Compound  Space group  Method  Birefringence Δn at 589 nm
B18H22N2O10  P-1  ML-r²SCAN+rVV10 shifted to the HSE06 gap  0.15
hafnium germanate (HfGeO4)  I41/a  ML-r²SCAN shifted to the HSE06 gap  0.05